Estimates, from a fitted model

Columns: ML-estimated atomic volume [Å³ per atom]; ML-estimated melting point T_m [K]; ML-estimated Young modulus [GPa]; ML-estimated highest Raman-active frequency [cm⁻¹]
MnZnP<sub>2</sub>O<sub>7</sub>: 11.28, 1239, 116, 1198
Cl<sub>0.8</sub>K<sub>0.2</sub>NbO<sub>3</sub>: 16.58, 978, 63, 960
Zn0.5Cd1.5B2O5: 10.92, 1396, 112, 1380
orthorhombic TlAsO<sub>4</sub> (Cmcm): 13.65, 1073, 76, 904
Si6H5AlCl2O: 18.40, 648, 29.8, 2038
HfFeF<sub>6</sub>: 16.40, 1322, 69, 652
RbLa2CuS4: 25.9, 1496, 65, 304
K3Ba2TaO6: 18.25, 1658, 71, 697
LiInP<sub>4</sub>O<sub>12</sub>: 12.47, 1186, 80, 1275
K<sub>2</sub>Ni<sub>3</sub>O<sub>4</sub>: 14.59, 1522, 67, 669
Sm<sub>2</sub>Ga<sub>9</sub>RhSi<sub>2</sub>: 18.27, 1077, 116, 327
SBr<sub>2</sub>O: 27.2, 241, 10.8, 988
orthorhombic NaSrAlS<sub>3</sub> (Pnma): 23.4, 1286, 53, 456
orthorhombic Be<sub>2</sub>Sm<sub>5</sub>YO<sub>11</sub> (Pna2<sub>1</sub>): 13.26, 2224, 168, 834
H8NiO4F2: 7.93, 593, 51, 3446
HoBiAu: 25.3, 1483, 91, 150
La2PdPb: 28.5, 1359, 53, 130
monoclinic VTl(PSe<sub>3</sub>)<sub>2</sub> (C2): 25.2, 967, 28.7, 530
CsCY3S7: 23.7, 1418, 54, 984
AgSe<sub>12</sub>V<sub>3</sub>Zr<sub>2</sub>: 22.1, 1226, 49.3, 312
Na<sub>2</sub>TeO<sub>6</sub>H<sub>4</sub>: 10.55, 733, 53, 2440
AgTl2RhF6: 16.02, 866, 38.6, 520
MnSnC<sub>5</sub>Br<sub>3</sub>O<sub>5</sub>: 22.0, 589, 16.5, 1827
BiO<sub>2</sub>N<sub>10</sub>H<sub>3</sub>: 11.74, 476, 27.8, 3364
hexagonal Ga<sub>3</sub>Nd<sub>10</sub> (P6<sub>3</sub>): 29.2, 1201, 51, 139
W<sub>3</sub>C<sub>4</sub>N<sub>6</sub>H<sub>10</sub>: 10.76, 689, 32.7, 3192
Pt<sub>0.9</sub>Ta<sub>0.1</sub>: 15.17, 1983, 226, 186
Ba0.1Ca1.9HoNbCe0.018O6.04: 13.19, 2478, 195, 780
Ba5NiGe3H4: 24.4, 1056, 47.8, 900
TiPb<sub>2</sub>Te<sub>2</sub>BrO<sub>7</sub>F: 16.71, 1053, 62, 814
In<sub>8</sub>H<sub>16</sub>Au<sub>2</sub>N<sub>8</sub>Hg: 13.42, 614, 39.9, 2196
HfMnN<sub>2</sub>: 11.32, 2356, 274, 609